Surrogate-model predictions

We ran ML-estimated HSE06 on the Nb_Al-Ni_i complex in α-Al2O3 (R-3c) (remark: shallow levels aren't counted) and found that its ε(-2/-3) − E_V is 8.11 eV.

We ran ML-predicted HSE06 on the Lu_Hf-N_i pair in o-HfO2 (Pca21) (remark: shallow levels aren't counted) and found that its (0/-1) level measured from the valence band maximum is 2.77 eV.